{"compound": "monolayer phosphorene on VSe2", "method": "ML-r2SCAN+rVV10", "energy per unit area to separate the interface into unrelaxed slabs [J/m2]": 0.3}
{"compound": "Sn3Te4", "space_group": "Cmmm", "system": "(010) surface", "method": "ML-r2SCAN+rVV10", "work function φ [eV]": 4.8}
{"compound": "monoclinic strontium aluminum arsenide Sr3Al2As4", "space_group": "No. 15", "system": "point defect As_i", "method": "ML-HSE06", "remark": "further charges may be stable", "(1+/0) donor level above the valence band [eV]": 0.4}
{"compound": "rhombohedral magnesium nickel oxide Mg6NiO7", "space_group": "No. 148", "method": "ML-HSE06", "high-frequency relative permittivity": 3.2}
{"compound": "MoSe2 monolayer contacted by Zn(10-10)", "method": "ML-r2SCAN+rVV10", "energy per unit area to separate the interface into unrelaxed slabs [J/m2]": 0.4}
{"compound": "Fe2Co3Si", "space_group": "Cmmm", "system": "(010) surface", "method": "an ML model of the study of adsorption in HSE06 (starting from r2SCAN+rVV10's structures)", "energy of adsorption of CO from the Heyd–Scuseria–Ernzerhof (HSE06) functional [eV]": -1.7}
{"compound": "largely disordered Ti3Nb on a ZrO2 substrate", "method": "ML-r²SCAN", "remark": "a learned potential made the glass", "work per unit area to separate the interface without relaxation [J/m2]": 4.8}
{"compound": "monoclinic strontium lead zirconium oxide Sr2PbZrO6", "space_group": "No. 15", "method": "ML-r²SCAN", "ion-clamped dielectric constant (r²SCAN)": 4.5}
{"compound": "orthorhombic ordered Sr2.5Ca0.5As2", "space_group": "No. 71", "method": "ML-r2SCAN+rVV10", "heat of formation [eV/atom]": -1.3}
{"compound": "non-crystalline SiNaAlZrOx (Si:Na:Al:Zr = 43:34:16:7)", "method": "ML-r2SCAN with HSE06's shift", "remark": "a learned potential made the glass; this method failed a lab check", "estimated Tauc band gap [eV]": 5.9}
{"compound": "monoclinic Ga2Al2P2O9", "space_group": "No. 15", "method": "ML-r²SCAN", "remark": "without LO-TO splitting", "highest-frequency Γ mode without LO–TO splitting [cm^-1]": 1169}
{"compound": "hexagonal N4MnOSe6", "space_group": "No. 186", "system": "point defect V_Se^0, Se-rich limit", "method": "ML-r²SCAN", "ΔEf [eV]": 0.4}
{"compound": "orthorhombic ordered Ba0.5Sr0.5AuAs", "space_group": "No. 58", "method": "ML-r²SCAN", "r2SCAN plasma frequency [eV]": 0.8}
{"compound": "non-crystalline Zn–Sb–Te–Se (10 at.% Zn, 54 at.% Sb, 30 at.% Te and 6 at.% Se)", "method": "ML-r2SCAN+rVV10", "remark": "a learned potential made the glass", "energy of formation from the elements [eV/atom]": 0.0}
{"compound": "cubic Co3InSn2 intermetallic", "space_group": "No. 217", "method": "ML-r²SCAN", "bulk resistivity at room temperature [uOhm cm]": 40}
{"compound": "non-crystalline Ga–Ge–Sb–Te (11 at.% Ga, 23 at.% Ge, 13 at.% Sb and 53 at.% Te)", "method": "ML-r2SCAN+D3", "remark": "a learned potential made the glass", "form. energy [eV/atom]": 0.0}
{"compound": "MoS2 monolayer contacted by NiSi2(111)", "method": "ML-r2SCAN+rVV10", "energy per unit area to separate the interface into unrelaxed slabs [J/m2]": 0.4}
{"compound": "orthorhombic Na2NbNO4", "space_group": "No. 58", "method": "ML-GW (G0W0 from r2SCAN)", "estimated bandgap energy [eV]": 5.0}
{"compound": "Cu(Hf) alloy at 900 K", "method": "ML-r²SCAN", "grain boundary segregation free energy [eV]": -0.8}
{"compound": "monoclinic gallium cobalt mercury sulfide Ga2Co3Hg2S8(100) surface", "space_group": "No. 5", "method": "ML-r²SCAN", "surface formation energy [J/m2]": 0.5}
{"compound": "non-crystalline Ge–Se–S (33 at.% Ge, 14 at.% Se and 53 at.% S)", "method": "an ML model of a learned potential", "density [g cm⁻³]": 2.8}
{"compound": "InHf2TaO8", "space_group": "P-1", "method": "ML-r²SCAN", "ion-clamped dielectric constant (r²SCAN)": 4.7}
{"compound": "LiNbO3(11−20) with an Ag(001) overlayer", "method": "ML-r2SCAN+rVV10 with HSE06 band edges", "Ec − EF at the interface [eV]": 0.7}
{"compound": "monoclinic W2CuSn intermetallic", "space_group": "No. 6", "method": "ML-r²SCAN", "heat of formation [eV/atom]": 0.2}